Estimates from a network trained on simulations for real and hypothetical materials:

Task: estimate the ML-r2SCAN+rVV10 with HSE06 band edges result for the Sn(100)/rhombohedral trifluoride-type AlF$_{3}$(01$\bar{1}$2) interface.
Answer: n-type Schottky barrier 1.61 eV

Task: estimate the ML-r2SCAN+rVV10 with HSE06 band edges result for Os(0001) on Si2N2O(110) (sinoite structure).
Answer: n-type Schottky barrier 4.31 eV

Q: What does ML-r2SCAN+rVV10 give for the In(101)/rock salt-type KCl(001) interface (remark: this method failed a lab check)?
A: The W$_{sep}$ is 0.25 J/m2.

Task: estimate the ML model of a learned potential result for a-Mg-Si-O-N (cation ratio Mg:Si = 50:50, N/(N+O) = 0.39).
Answer: density 2.81 g/cc